# Approximate values from a learned model for possibly hypothetical materials (not simulated directly)

Calculations on Ba3Al2N4 in C2/c (at 300 K) with ML-r2SCAN yield an isotopically pure lattice thermal conductivity of 2.57 W/(m K). Calculations on a neutral Rh vacancy in YMgRh in P-62m (Rh-rich) with ML-r2SCAN yield a formation energy of 1.90 eV. With ML-r2SCAN+rVV10 with HSE06 band edges, we obtain for a hexagonal LaSeF(0001)/rhombohedral IrF₃(11-20) stack a valence offset (film less substrate) of 0.24 eV. Calculations on an orthorhombic ZrTe₅(010)/cubic GaP(110) stack with ML-r2SCAN+rVV10 (remark: this method failed a lab check) yield a work of separation of 0.24 J/m². Calculations on the GaN/a-Ho₀.₇La₀.₃O₀.₉₁N₀.₃₉ interface with ML-r2SCAN with hybrid band edges (remark: a learned potential made the glass; this method failed a lab check; 4f levels left out) yield an electron barrier of 0.81 eV. Calculations on Hf5Ru6Al in Immm with ML-r2SCAN yield a formation energy of -0.86 eV per atom. With ML-r2SCANh, we obtain for Rb2GeTeO6 in P-1 a formation energy of -1.62 eV per atom. Calculations on melt-quenched amorphous Sr₀.₅₇Ga₀.₄₃O₀.₉₃N₀.₁₉ with an ML model of a learned potential yield a density of 4.36 g/cm³.